Output of a DFT surrogate for real and hypothetical materials (not first-principles results):

Calculations on the (001) facet of RbUSbO$_{6}$ (Imma, orthorhombic) (from the bulk band edges) with ML-HSE06 yield an ionization potential of 6.47 eV.
Calculations on cubic NaCl(100) deposited on cubic AlAs(110) with ML-r2SCAN+rVV10 (remark: this method failed a lab check) yield a work of separation of 0.27 J/m².
With ML-r2SCAN, we obtain for a-CoTiSi (atomic ratio Co:Ti:Si = 51:22:27) (remark: a learned potential made the glass) a formation energy of -0.36 eV/atom.
Calculations on the (001) facet of LaScC$_{2}$ (P4/nmm, tetragonal) with ML-r2SCAN yield a work function of 2.45 eV.